# Surrogate-model predictions for real and hypothetical materials (not calculations)

ML-r²SCAN predicts that the dilute limit of P doping in Zr (zirconium) (P6_3/mmc) has a solution enthalpy referenced to the pure solute element of -1.48 eV.
ML-r²SCAN gives MgSiAs2 (magnesium silicon arsenide) (Pca2_1) a static εr of 10.8.
ML-r2SCAN+U predicts that the (10-2) surface of VCoF5 (C2/c) (from the bulk band edges) has an IP of 6.30 eV.
ML-r2SCAN+rVV10 with HSE06 band edges gives CaWO4 (112) covered by CuPd (110) a Schottky barrier to the conduction band of 1.68 eV.
ML-r²SCAN predicts that amorphous Si70Y22Ca8 oxide (remark: a learned potential made the glass) has a static relative permittivity εr of 7.23.
ML-PBEsol gives Al4InMo2B2 (Pmmn) a ρ(300 K) of 26.5 μΩ cm.
ML-r²SCAN predicts that CdCa4O5 (C2/m) has an incompressibility of 122 GPa.
ML-r²SCAN gives Ba4SrGe5Sn (P-6m2) an E_f of -0.70 eV atom⁻¹.